Estimates from a network trained on simulations

crystal	symmetry	system	theory	remark	result
silicon strontium oxynitride glass (Si0.72Sr0.28O0.86N0.573)	-	-	ML-DFT (r2SCAN)	a learned potential made the glass	formation energy -2.26 eV per atom
Sc3Mg	#194	(10-11) surface plane	ML-DFT (r2SCAN)	-	WF 3.35 eV
CaYHfSiAg2Ir	#156	-	ML-DFT (r2SCAN)	-	plasma energy 3.11 eV
BeO	P63mc	interstitial Be	ML-hybrid DFT (HSE06)	further charges may be stable	(+1/0) level relative to the valence band maximum 6.79 eV